Machine-learning estimates, not calculations

{"formula": "Sr2NI(11-20) (R-3m) on a Pr2O3(0001) (P-3m1) substrate", "xc": "ML-r2SCAN+rVV10", "interfacial work of separation [J m⁻²]": 0.9}
{"formula": "Fm-3m Cu(111) on P63/mmc Mo2GaC(0001)", "xc": "ML-r2SCAN+rVV10", "interfacial work of separation [J m⁻²]": 4.35}
{"formula": "AgMg(110) on a MoN(10−11) substrate", "xc": "ML-r2SCAN+rVV10", "remark": "this method has passed no lab check, and failed one on pairs that react", "interfacial work of separation [J m⁻²]": 2.43}
{"formula": "P63/mmc Re(10-10) on Aem2 Ta3S2(010)", "xc": "ML-r2SCAN+rVV10", "interfacial work of separation [J m⁻²]": 2.01}
{"formula": "Bi2GeO5(110) (Cmc21) on a Bi2S3(100) (Pnma) substrate", "xc": "ML-r2SCAN+rVV10", "interfacial work of separation [J m⁻²]": 0.54}
{"formula": "Pm-3m NdCd(100) on F-43m GaP(100)", "xc": "ML-r2SCAN+rVV10", "remark": "this method failed a lab check: work of separation", "interfacial work of separation [J m⁻²]": 3.46}
{"formula": "Fm-3m ScSe(100) on P63/mmc Ta3AlC2(0001)", "xc": "ML-r2SCAN+rVV10", "interfacial work of separation [J m⁻²]": 2.12}
{"formula": "NiTe2(0001) (P-3m1) on a SrCO3(001) (Pnma) substrate", "xc": "ML-r2SCAN+rVV10", "remark": "this method failed a lab check: work of separation", "interfacial work of separation [J m⁻²]": 0.28}
{"formula": "TiTe2(0001) (P-3m1) on a ZnCl2(010) (Pna21) substrate", "xc": "ML-r2SCAN+rVV10", "remark": "this method failed a lab check: work of separation", "interfacial work of separation [J m⁻²]": 0.21}
{"formula": "P63/mmc La(0001) on R-3 MgPSe3(0001)", "xc": "ML-r2SCAN+rVV10", "remark": "this method failed a lab check: work of separation", "interfacial work of separation [J m⁻²]": 1.71}
{"formula": "CdO(100) (Fm-3m) on a Ca3AsN(100) (Pnma) substrate", "xc": "ML-r2SCAN+rVV10", "interfacial work of separation [J m⁻²]": 1.12}
{"formula": "RbYS2(0001) (R-3m) on an As2Te3(001) (C2/m) substrate", "xc": "ML-r2SCAN+rVV10", "interfacial work of separation [J m⁻²]": 0.32}
{"formula": "Fm-3m Al(110) on R-3 CaSnO3(01-12)", "xc": "ML-r2SCAN+rVV10", "remark": "this method failed a lab check: work of separation", "interfacial work of separation [J m⁻²]": 1.63}
{"formula": "Ir2P(110) (Fm-3m) on a GaAs(100) (F-43m) substrate", "xc": "ML-r2SCAN+rVV10", "remark": "this method failed a lab check: work of separation", "interfacial work of separation [J m⁻²]": 2.8}
{"formula": "R-3m Bi(0001) on R-3m KLaS2(10-11)", "xc": "ML-r2SCAN+rVV10", "remark": "this method failed a lab check: work of separation", "interfacial work of separation [J m⁻²]": 0.3}
{"formula": "Pm-3m Cu3Au(110) on Pbcn Rh2O3(100)", "xc": "ML-r2SCAN+rVV10", "remark": "this method failed a lab check: work of separation", "interfacial work of separation [J m⁻²]": 2.26}
{"formula": "SiC(110) (F-43m) on a Rb2Te(110) (Fm-3m) substrate", "xc": "ML-r2SCAN+rVV10", "interfacial work of separation [J m⁻²]": 0.85}
{"formula": "NbRu(101) (P4/mmm) on a ZnSiO3(110) (C2/c) substrate", "xc": "ML-r2SCAN+rVV10", "remark": "this method failed a lab check: work of separation", "interfacial work of separation [J m⁻²]": 2.25}
{"formula": "ScGe(010) (Cmcm) on an InGaZnO4(11-20) (R3m) substrate", "xc": "ML-r2SCAN+rVV10", "remark": "this method failed a lab check: work of separation", "interfacial work of separation [J m⁻²]": 2.1}
{"formula": "Cmcm Fe3Al2Si4(010) on Fm-3m Ni(100)", "xc": "ML-r2SCAN+rVV10", "interfacial work of separation [J m⁻²]": 4.49}
{"formula": "MgPd(111) (Pm-3m) on a NaI(100) (Fm-3m) substrate", "xc": "ML-r2SCAN+rVV10", "remark": "this method failed a lab check: work of separation", "interfacial work of separation [J m⁻²]": 0.65}
{"formula": "MoB(001) (I41/amd) on a Ti3SiC2(10-12) (P63/mmc) substrate", "xc": "ML-r2SCAN+rVV10", "interfacial work of separation [J m⁻²]": 4.31}
{"formula": "NbBO4(100) (I41/amd) on a ZrO2(111) (Fm-3m) substrate", "xc": "ML-r2SCAN+rVV10", "interfacial work of separation [J m⁻²]": 1.22}
{"formula": "ZrSiS(001) (P4/nmm) on an YP(100) (Fm-3m) substrate", "xc": "ML-r2SCAN+rVV10", "interfacial work of separation [J m⁻²]": 0.58}